# Properties predicted by machine learning for possibly hypothetical materials (not calculations)

crystal	functional	contact potential Vc [eV]
A15 W(110) grown on cubic TiC(100)	ML-r2SCAN+rVV10	0.03
cubic TiN(100) grown on hexagonal La(0001)	ML-r2SCAN+rVV10	-0.54
Fd-3m HfW2(111) on Fm-3m Cu(111)	ML-r2SCAN+rVV10	0.16
orthorhombic YSi(001) grown on cubic RhSi(100), coincidence cell 3	ML-r2SCAN+rVV10	-1.37
D0a Cu3Al(021) grown on cubic ScAs(100)	ML-r2SCAN+rVV10	0.47
cubic YZn(110) grown on fcc Cu(110), coincidence cell 2	ML-r2SCAN+rVV10	-0.81
I4/mmm HfH2(101) on P63/mcm Ti5Si3(10-10)	ML-r2SCAN+rVV10	0.06
P63/mmc Zr3Al3C5(0001) on R-3m Sb(0001), fit 2	ML-r2SCAN+rVV10	-1.36